Output of a DFT surrogate for materials that may not exist:

At the ML-r²SCAN+rVV10 with HSE06 band edges level, the interface between TiN(001) and GaN(11−20) shows a φBn of 0.8 eV.
According to ML-r²SCAN+rVV10 with HSE06 band edges, Re(0001) on LiGaO2(100) (β-NaFeO2 structure) has a φBn of 1.6 eV.